Machine-learning estimates (not calculations):

Q: What does ML-r2SCAN meta-GGA give for orthorhombic Y6Ni2Ge [Immm]?
A: The interband contribution to ε2 at 0.5 eV is 61.

Q: What does ML-r2SCAN meta-GGA give for CrMg2VO6 [Pnma]?
A: The energy difference between the first and second conduction bands is 0.01 eV.